compound, space group, functional, remark, result
Mg2CrCsCl8, No. 147, ML-r2SCAN+U+rVV10, -, effective mass of electrons 16.0 m_e
Tb2MgS2O14Te2, No. 2, ML-r²SCAN, without LO-TO splitting, top zone-centre optical mode 1182 cm-1